Learned estimates of DFT results for possibly hypothetical materials (not first-principles results).

[ML-r2SCAN] Pt8Al [I4/mmm]: B/G ratio = 3.37
[ML-r2SCAN] Cu3Si (tricopper silicide) [R-3m]: B/G ratio = 3.32
[ML-r2SCAN+rVV10] ZnSiTe4 [C2/m]: B/G ratio = 1.94
[ML-r2SCAN] La2Sc6Al13InCu16 [C2]: B/G ratio = 1.67
[ML-r2SCAN+rVV10] Ba5Sc4Te4Se7 [Imm2]: B/G ratio = 1.95
[ML-r2SCAN] YSrPtP2 [P3m1]: B/G ratio = 1.97
[ML-r2SCAN] Ti3CdC2 MAX phase: B/G ratio = 1.54
[ML-r2SCAN] Ti4ZnGe7 [I-4m2]: B/G ratio = 1.40
[ML-r2SCAN] Zr4Pt2Au [I-42d]: B/G ratio = 4.23
[ML-r2SCAN] La2Sc4S9 [P-3c1]: B/G ratio = 2.81
[ML-r2SCAN] Bi2PbAuO6 [P21/c]: B/G ratio = 2.74
[ML-r2SCAN] ZrRuRh2Si [P4/mmm]: B/G ratio = 2.31
[ML-r2SCAN] Zr8Au [P-62m]: B/G ratio = 2.77
[ML-r2SCAN] Y2Rh2Zn3 [C2/m]: B/G ratio = 2.76
[ML-r2SCAN] MgBON [I-4m2]: B/G ratio = 1.82
[ML-r2SCAN+rVV10] CsSe [I4/mcm]: B/G ratio = 2.22